Estimates for ideal, clean interfaces

When Pt2Si3(0001) on top of BaSnO3(110) is calculated with ML-r²SCAN+rVV10 (remark: this method failed a lab check: work of separation), the interfacial work of separation is 2.6 J/m².
When C2/c LuNbO4(010) on R3m Sb2TeSe2(0001) is calculated with ML-r²SCAN+rVV10, the interfacial work of separation is 0.3 J/m².
When Li(110) on top of TiH2(112) is calculated with ML-r²SCAN+rVV10, the interfacial work of separation is 1.4 J/m².
We ran ML-r²SCAN+rVV10 on Ta5N6(0001) on top of TmAu(110) and found that its interfacial work of separation is 2.5 J/m².